Surrogate-model predictions

## Cmcm FeAl6(111) on top of P-3m1 PtTe2(0001)
ML-predicted r2SCAN+rVV10 results
W_sep: 0.88 J m⁻²

## Fdd2 Y3Ge5(011) on I-42d CdSnP2(100)
ML-predicted r2SCAN+rVV10 results
remark: this method failed a lab check: work of separation
W_sep: 1.29 J m⁻²